Machine-learning estimates, not calculations

## SnO2 (110) (P42/mnm)/SiO2 (100) (P41212) junction
ML-estimated r2SCAN+rVV10 results
interface separation energy: 2.82 J/m²

## IrGe4 (10-10) (P3121)/AgScSe2 (10-12) (P-3m1) junction
ML-estimated r2SCAN+rVV10 results
remark: this method failed a lab check: work of separation
interface separation energy: 0.97 J/m²

## HfRu (100) (Pm-3m)/Y2Si2O7 (110) (C2/m) junction
ML-estimated r2SCAN+rVV10 results
remark: this method failed a lab check: work of separation
interface separation energy: 1.65 J/m²

## KMgF3 (110) (cubic perovskite type) with a Cd (0001) overlayer
ML-estimated r2SCAN+rVV10 results
remark: this method failed a lab check: a work of adhesion's change between two substrates
work of interfacial separation per unit area: 0.36 J/m²

## P63/mmc Mg(0001) on I-42m Cu2ZnGeSe4(101)
ML-estimated r2SCAN+rVV10 results
remark: this method failed a lab check: work of separation
interface separation energy: 1.39 J/m²

## Zr2Ni (101) (I4/mcm)/ZrNi3 (10-10) (P63/mmc) junction
ML-estimated r2SCAN+rVV10 results
interface separation energy: 4.12 J/m²

## CuAlSe2 (101) (I-42d)/K2S (111) (Fm-3m) junction
ML-estimated r2SCAN+rVV10 results
interface separation energy: 0.37 J/m²

## PtTe (0001) (R-3m)/HgCdTe2 (001) (P-4m2) [zincblende (100)] junction
ML-estimated r2SCAN+rVV10 results
remark: this method failed a lab check: work of separation
interface separation energy: 0.34 J/m²

## Fd-3m Si(100) on Cmcm NaAlF4(010)
ML-estimated r2SCAN+rVV10 results
interface separation energy: 0.19 J/m²

## PtTe2 (0001) (P-3m1)/SrSb2O6 (11-20) (P-31m) junction
ML-estimated r2SCAN+rVV10 results
remark: this method failed a lab check: work of separation
interface separation energy: 0.43 J/m²

## R-3m SmSI(0001) on Immm Sr2PdO3(001)
ML-estimated r2SCAN+rVV10 results
interface separation energy: 0.37 J/m²

## Al (111) (Fm-3m)/MgAg (100) (Pm-3m) junction
ML-estimated r2SCAN+rVV10 results
interface separation energy: 1.89 J/m²